Surrogate-model predictions

Q: What does ML-estimated r2SCAN+rVV10 give for the Ni3Ge(110)/TiC(100) interface?
A: The work of separation W_sep is 3.39 J/m^2.

Q: What does ML-estimated r2SCAN+rVV10 give for the CuAl2(110)/AuSn(10-10) interface?
A: The work of separation W_sep is 1.67 J/m^2.

Task: estimate the ML-estimated r2SCAN+rVV10 result for the ZrB12(110)/AuZn(110) interface.
Answer: work of separation W_sep 2.71 J/m^2

Task: estimate the ML-estimated r2SCAN+rVV10 result for the Pd20Te7(01-12)/PtP2(110) interface (remark: this method failed a lab check: work of separation).
Answer: work of separation W_sep 2.28 J/m^2

Q: What does ML-estimated r2SCAN+rVV10 give for the Pt(111)/Cu2CdSiTe4(110) interface (remark: this method failed a lab check: work of separation)?
A: The work of separation W_sep is 1.82 J/m^2.

Q: What does ML-estimated r2SCAN+rVV10 give for the NiTe2(0001)/Ag(111) interface?
A: The work of separation W_sep is 1.21 J/m^2.

Task: estimate the ML-estimated r2SCAN+rVV10 result for the CdF2(110)/BiGaO3(001) interface.
Answer: work of separation W_sep 0.97 J/m^2

Q: What does ML-estimated r2SCAN+rVV10 give for K(110) on TiSi2(001) (C49 structure) (remark: this method has passed no lab check, and failed one on pairs that react)?
A: The work of separation W_sep is 0.8 J/m^2.

Q: What does ML-estimated r2SCAN+rVV10 give for the NbB(111)–Os(0001) interface (remark: this method has passed no lab check, and failed one on pairs that react)?
A: The work of separation W_sep is 5.34 J/m^2.

Task: estimate the ML-estimated r2SCAN+rVV10 result for the Li2CO3(001)–CuAu(101) interface (remark: this method failed a lab check: a work of adhesion's change between two substrates).
Answer: work of separation W_sep 0.49 J/m^2

Q: What does ML-estimated r2SCAN+rVV10 give for the PbI2(0001)/Mg3Sb2(10-11) interface?
A: The work of separation W_sep is 0.26 J/m^2.

Q: What does ML-estimated r2SCAN+rVV10 give for Fm-3m LaH2(110) on F-43m ThNiSn(110) (remark: this method failed a lab check: work of separation)?
A: The work of separation W_sep is 1.35 J/m^2.

Task: estimate the ML-estimated r2SCAN+rVV10 result for P63/mmc Be(0001) on I4/mmm In(110).
Answer: work of separation W_sep 1.43 J/m^2

Q: What does ML-estimated r2SCAN+rVV10 give for I41/amd ScPO4(100) on Pnnm CaBr2(010)?
A: The work of separation W_sep is 0.55 J/m^2.

Task: estimate the ML-estimated r2SCAN+rVV10 result for the tetragonal YSi2(001)/Bi2O2Te(103) interface (remark: this method failed a lab check: work of separation).
Answer: work of separation W_sep 1.13 J/m^2

Task: estimate the ML-estimated r2SCAN+rVV10 result for the AlB2(0001)/RbSmS2(0001) interface (remark: this method failed a lab check: work of separation).
Answer: work of separation W_sep 0.32 J/m^2

Task: estimate the ML-estimated r2SCAN+rVV10 result for the HfSi2(001)/Nb3Te(110) interface.
Answer: work of separation W_sep 4.4 J/m^2

Task: estimate the ML-estimated r2SCAN+rVV10 result for the RuO2(100)/Fe4N(110) interface.
Answer: work of separation W_sep 3.64 J/m^2

Q: What does ML-estimated r2SCAN+rVV10 give for the Ti3AlC(100)/VFeSb(110) interface (remark: this method failed a lab check: work of separation)?
A: The work of separation W_sep is 3.26 J/m^2.

Task: estimate the ML-estimated r2SCAN+rVV10 result for the Cu(110)/SrF2(110) interface (remark: this method failed a lab check: work of separation).
Answer: work of separation W_sep 0.52 J/m^2

Task: estimate the ML-estimated r2SCAN+rVV10 result for P63/mmc Os(10-10) on P63/mmc Zn(0001).
Answer: work of separation W_sep 3.84 J/m^2

Q: What does ML-estimated r2SCAN+rVV10 give for the LaSeF(10-10)/RbI(100) interface?
A: The work of separation W_sep is 0.22 J/m^2.

Q: What does ML-estimated r2SCAN+rVV10 give for the FeAl3Si2(001)/TiPtGe(100) interface (remark: this method failed a lab check: work of separation)?
A: The work of separation W_sep is 3.37 J/m^2.

Q: What does ML-estimated r2SCAN+rVV10 give for the ScPd3(110)/Tb(10-10) interface?
A: The work of separation W_sep is 3.68 J/m^2.